In place of calculations or measurements, all entries below give a machine-learned model's estimate of what the named method would yield. Some random noise has been added.

The value we adopt for the ML-estimated r2SCAN+rVV10 relaxed work of adhesion of RuAl(110) in contact with CrB-structured TaB(111) across an interface containing 12.8 C atoms per square nanometre (remark: this method has passed no lab check, and failed one on pairs that react) is 3.2 J m-2.
Turning to a film of Sn(100) on rhombohedral trifluoride-structured AlF₃(11-20) with 1.00 ML of S at the interface (remark: this method failed a lab check: a work of adhesion's change between two substrates), the ML-estimated r2SCAN+rVV10 impurity-modified work of separation amounts to 0.4 J m-2.
In ML-estimated HSE06, the binding energy (positive if they attract) (between neutral defects) associated with a Mg_Y-Au_i pair in cubic Y2O3 (Ia-3) is 2.5 eV.
Note that the ML-estimated r2SCAN relaxed work of separation for a layer of Sb(0001) on a substrate of Si-terminated W5Si3-structured W₅Si₃(110) with N at a dose of 3.0e14 cm^-2 sandwiched between them (remark: not checked against measurements) is 0.3 J m-2.
Next is an interstitial N atom at the plane of contact between Fe₃Si (D03) and SiGe(110) (remark: an idealized interface), where ML-estimated r2SCAN puts the interface segregation energy (lowest-energy interface site minus semiconductor bulk site) at -1.59 eV.
ML-estimated r2SCAN+rVV10 | Ag(111) on Co2Si-structured Ni₂Si(210) with Mg at a coverage of 0.25 ML trapped beneath the film (remark: this method has passed no lab check, and failed one on pairs that react) | film-substrate work of separation (including relaxation, with the impurity remaining on the surface where it is more stable) | 2.1 J m-2
